Machine-learning estimates, not calculations

Ti3AlN (100)/ScS (100) interface by estimated r2SCAN+rVV10 -> work of separation 1.53 J/m²
C2/m MnPS3(001) on 6H SiC(0001)A by estimated r2SCAN+rVV10 -> work of separation 1.27 J/m²
ScPt (111)/SrPd2 (100) interface by estimated r2SCAN+rVV10 -> work of separation 2.49 J/m²
Fd-3m YRh2(110) on Ia-3 Lu2O3(110) by estimated r2SCAN+rVV10 (remark: this method failed a lab check: work of separation) -> work of separation 1.89 J/m²
interface between Pt (001) and N-terminated TaN (0001) (tungsten carbide structure) by estimated r2SCAN+rVV10 (remark: this method has passed no lab check, and failed one on pairs that react) -> work of separation 2.77 J/m²
Na (100)/CuAl2 (211) interface by estimated r2SCAN+rVV10 -> work of separation 1.08 J/m²
interface between Sc (0001) and B-terminated TiB2 (0001) (aluminium diboride structure) by estimated r2SCAN+rVV10 (remark: this method has passed no lab check, and failed one on pairs that react) -> work of separation 6.08 J/m²
β-Co (110)/Ti9Se2 (100) interface by estimated r2SCAN+rVV10 -> work of separation 4.94 J/m²
CuAl (11-2)/V2AlC (10-10) interface by estimated r2SCAN+rVV10 -> work of separation 2.62 J/m²
SnSe (100) [Pnma]/ZnSe (110) interface by estimated r2SCAN+rVV10 -> work of separation 0.31 J/m²
TaSe3 (10-2)/MgCu2 (100) interface by estimated r2SCAN+rVV10 -> work of separation 1.46 J/m²
CoSi2 (110)/SnSe2 (0001) interface by estimated r2SCAN+rVV10 (remark: this method failed a lab check: work of separation) -> work of separation 1.24 J/m²
Y2BiO2 (001)/orthorhombic perovskite BaTiO3 (010) interface by estimated r2SCAN+rVV10 (remark: this method failed a lab check: work of separation) -> work of separation 1.71 J/m²
interface between Pd (001) and Sr2TiO4 (001) (K2NiF4 structure) by estimated r2SCAN+rVV10 (remark: this method failed a lab check: a work of adhesion's change between two substrates) -> work of separation 1.2 J/m²
ZnF2 (100)/BiPO4 (10-10) interface by estimated r2SCAN+rVV10 -> work of separation 0.8 J/m²
TbVO4 (100)/BaTiF6 (11-20) interface by estimated r2SCAN+rVV10 -> work of separation 0.51 J/m²